Surrogate-model predictions

Within surrogate r2SCAN+rVV10, PdAs2(100) (Pa-3) on a Na(100) (Im-3m) substrate is found to have a work of separation of 1.54 J/m2. Ca3BiN(100) (Pm-3m) on a LuN(100) (Fm-3m) substrate was studied in surrogate r2SCAN+rVV10, where its work of separation equals 1.09 J/m2. Within surrogate r2SCAN+rVV10, I41/amd Mo2N(001) on P4/nmm LaOCl(001) (remark: this method failed a lab check: work of separation) is found to have a work of separation of 0.75 J/m2. P-6m2 WC(10-10) on P-3m1 Co2AlSi2(0001) was studied in surrogate r2SCAN+rVV10, where its work of separation equals 3.35 J/m2. VIr3(100) (Pm-3m) on a LaMg2(100) (Fd-3m) substrate was studied in surrogate r2SCAN+rVV10, where its work of separation equals 3.96 J/m2. Fm-3m SrS(100) on P63/m Si3N4(10-10) was studied in surrogate r2SCAN+rVV10, where its work of separation equals 1.36 J/m2. Ti(10-10) (P6_3/mmc) on an YGe3(010) (Cmcm) substrate was studied in surrogate r2SCAN+rVV10, where its work of separation equals 4.18 J/m2. Sm(0001) (P6_3/mmc) on a ZrS2(0001) (P-3m1) substrate was studied in surrogate r2SCAN+rVV10 (remark: this method failed a lab check: work of separation), where its work of separation equals 2.9 J/m2. Within surrogate r2SCAN+rVV10, Pm-3m FeCo(110) on Cmc21 Ca3Ti2O7(100) (remark: this method failed a lab check: work of separation) is found to have a work of separation of 0.99 J/m2. Within surrogate r2SCAN+rVV10, Fm-3m Al(110) on Pnma BaBr2(001) (remark: this method failed a lab check: work of separation) is found to have a work of separation of 0.34 J/m2. Within surrogate r2SCAN+rVV10, PdCoO2(0001) (R-3m) on a Pd2Ge(11-21) (P-62m) substrate is found to have a work of separation of 4.12 J/m2. LaOF(101) (P4/nmm) on a SrGa2Te4(010) (Cccm) substrate was studied in surrogate r2SCAN+rVV10, where its work of separation equals 0.45 J/m2. Mg(0001) on Ta3N5(011) was studied in surrogate r2SCAN+rVV10 (remark: this method failed its lab check), where its work of separation equals 1.33 J/m2. Within surrogate r2SCAN+rVV10, TiO(20-1) (C2/m) on a KN3(001) (I4/mcm) substrate (remark: this method failed a lab check: work of separation) is found to have a work of separation of 1.08 J/m2. Mo2GaC(10-10) (P6_3/mmc) on a CuInO2(01-12) (R-3m) substrate was studied in surrogate r2SCAN+rVV10 (remark: this method failed a lab check: work of separation), where its work of separation equals 1.05 J/m2. P4/mmm MnPt(101) on Fd-3m Si(100) was studied in surrogate r2SCAN+rVV10 (remark: this method failed a lab check: work of separation), where its work of separation equals 2.82 J/m2. AgInSe2(110) (I-42d) on a Cu2CdSiTe4(110) (I-42m) substrate was studied in surrogate r2SCAN+rVV10, where its work of separation equals 0.67 J/m2. Within surrogate r2SCAN+rVV10, Ir3Si4(100) (Pnma) on a ScRh3(110) (Pm-3m) substrate is found to have a work of separation of 4.99 J/m2. HoTl(111) (Pm-3m) on a RuGa2(001) (Fddd) substrate was studied in surrogate r2SCAN+rVV10 (remark: this method failed a lab check: work of separation), where its work of separation equals 2.46 J/m2. Pm-3m SrTl(111) on Fd-3m ZnCr2O4(111) was studied in surrogate r2SCAN+rVV10 (remark: this method failed a lab check: work of separation), where its work of separation equals 2.39 J/m2. Within surrogate r2SCAN+rVV10, BaF2(111) (Fm-3m) on a HfS2(0001) (P-3m1) substrate is found to have a work of separation of 0.24 J/m2. Within surrogate r2SCAN+rVV10, TiSe2(0001) (P-3m1) on a Cu3Sn(100) (Pmmn) substrate is found to have a work of separation of 0.7 J/m2. Within surrogate r2SCAN+rVV10, Y(0001) on CeO2(111) (fluorite structure) (remark: this method failed a lab check: a work of adhesion's change between two substrates) is found to have a work of separation of 3.07 J/m2. NbP(001) (I4_1md) on a NiB(111) (Cmcm) substrate was studied in surrogate r2SCAN+rVV10, where its work of separation equals 4.57 J/m2. TiRe(110) (Pm-3m) on an InOF(101) (Fddd) substrate was studied in surrogate r2SCAN+rVV10 (remark: this method failed a lab check: work of separation), where its work of separation equals 2.74 J/m2. Cu2SiS3(010) (Cc) on an In4Sn3O12(001) (P-1) substrate was studied in surrogate r2SCAN+rVV10, where its work of separation equals 1.6 J/m2. P6/mmm TaB2(10-11) on Fm-3m Co(110) was studied in surrogate r2SCAN+rVV10, where its work of separation equals 3.59 J/m2. Pm-3m LaCd(100) on Pm-3m ZrIr3(111) was studied in surrogate r2SCAN+rVV10, where its work of separation equals 3.39 J/m2. Within surrogate r2SCAN+rVV10, Co2FeAl(111) (Fm-3m) on a TiGe2(010) (Fddd) substrate is found to have a work of separation of 3.52 J/m2. Within surrogate r2SCAN+rVV10, Sc(0001) on Pd2Si(0001) (remark: this method has passed no lab check, and failed one on pairs that react) is found to have a work of separation of 3.75 J/m2. LaZn(110) (Pm-3m) on a Ta5Ge3(110) (I4/mcm) substrate was studied in surrogate r2SCAN+rVV10, where its work of separation equals 3.09 J/m2. Within surrogate r2SCAN+rVV10, Co(0001) on Sr2TiO4(001) (K2NiF4 structure) (remark: this method failed a lab check: a work of adhesion's change between two substrates) is found to have a work of separation of 1.06 J/m2.